These calculated values have been blurred a little, so none is exact.

The value we adopt for the approximate HSE06 hybrid DFT migration barrier for 3D diffusion of Cu migration by the vacancy mechanism in ZnTe (F-43m, zinc-blende, on Zn's site, paired with a vacancy of Zn, charge -2, unpaired electrons: 1) (remark: At the lowest form or the saddle a carrier is only weakly bound, and spreads over much of the supercell) is 1.52 eV.
Estimated energy barrier for migration along [1 0 0] for migration of the Ti interstitial in ordered ferroelectric hafnium zirconate (charge state +4) (remark: The lowest form's or the saddle's largest moves, in the smaller cell and then in HSE06, add up to over 0.8 Å, so HSE06's value is less sure) (approximate r2SCAN meta-GGA): 2.95 eV.
Here the energy barrier for migration along [0 0 1] for migration of the S interstitial in α-quartz germanium(IV) oxide (charge state 0) is given by approximate r2SCAN meta-GGA as 0.98 eV.
Checked the approximate r2SCAN meta-GGA energy barrier for migration along [0 0 1] for migration of the Cu interstitial in rutile germanium(IV) oxide (charge state +2, unpaired electrons: 1) and got about 0.38 eV.
System: migration of the Ta interstitial in bixbyite yttrium sesquioxide (charge state +5) (remark: r2SCAN's barrier changed by -0.42 eV from the smaller supercell to the larger, so it may not be converged in the cell's size; In r2SCAN a form with the displaced host atom further from the guest, or the host further rearranged, lies up to 0.8 eV below the lowest compact form); functional: approximate HSE06 hybrid DFT; migration barrier for 3D diffusion: 1.8 eV.
The short answer is that the approximate r2SCAN meta-GGA (0 0 1) in-plane migration barrier for migration of the O interstitial in 4H-carborundum (charge state -2) is about 2.83 eV.
Checked the approximate r2SCAN meta-GGA migration barrier for 3D diffusion for diffusion of O-site S via O vacancies in bixbyite yttrium sesquioxide (charge state 0) (remark: At the highest saddle the closed shell isn't the lowest electronic state) and got about 2.67 eV.
Based on approximate r2SCAN meta-GGA, the (0 0 1) in-plane migration barrier for diffusion of Ta-site Cr via Ta vacancies in WC-type tantalum(III) nitride is estimated at about 3.17 eV.
For Co migration by the interstitial mechanism in Y2O3 (Ia-3, bixbyite, charge +1, unpaired electrons: 2), the approximate r2SCAN meta-GGA migration barrier for 3D diffusion is about 1.30 eV.
Checked the approximate HSE06 hybrid DFT migration barrier for 3D diffusion for diffusion of O-site F via O vacancies in rutile germanium(IV) oxide (charge state +1) and got 3.44 eV.
If you need the (0 0 1) in-plane migration barrier for Cu migration by the interstitial mechanism in Al2O3 (R-3c, corundum, charge +1), approximate HSE06 hybrid DFT gives about 2.09 eV.
